Estimated by a model fitted to DFT

Crystal & Theory & Remark & Result \\
\hline
TiAlN$_{2}$(001) (P4/mmm) [rock salt (100)]/Ag(111) (Fm$\bar{3}$m) junction & surrogate r2SCAN+rVV10 & - & work of interfacial separation 1.75 J/m2 \\
Cu(100) (Fm$\bar{3}$m)/Ti$_{5}$Si$_{3}$(10$\bar{1}$0) (P6$_{3}$/mcm) junction & surrogate r2SCAN+rVV10 & - & work of interfacial separation 3.84 J/m2 \\
Ce(111)/Si-terminated Mo$_{5}$Si$_{3}$(110) (W5Si3 type) & surrogate r2SCAN+rVV10 & this method has passed no lab check, and failed one on pairs that react & work of separation (WoS) 3.08 J/m2 \\
Zn$_{2}$V$_{2}$O$_{7}$(110) (C2/m)/BaSe$_{3}$(100) (P$\bar{4}$2$_{1}$m) junction & surrogate r2SCAN+rVV10 & - & work of interfacial separation 0.63 J/m2 \\
Bi$_{2}$TeO$_{6}$(110) (Cmce)/BaO(100) (Fm$\bar{3}$m) junction & surrogate r2SCAN+rVV10 & - & work of interfacial separation 1.04 J/m2 \\
Fm-3m CoSi2(111) on I4/mmm VNi3(112) & surrogate r2SCAN+rVV10 & - & work of interfacial separation 4.2 J/m2 \\
KMgH$_{3}$(100) (Pm$\bar{3}$m)/NiO(100) (Fm$\bar{3}$m) junction & surrogate r2SCAN+rVV10 & - & work of interfacial separation 0.54 J/m2 \\
YH$_{2}$(111) (Fm$\bar{3}$m)/NaI(100) (Fm$\bar{3}$m) junction & surrogate r2SCAN+rVV10 & this method failed a lab check: work of separation & work of interfacial separation 0.27 J/m2 \\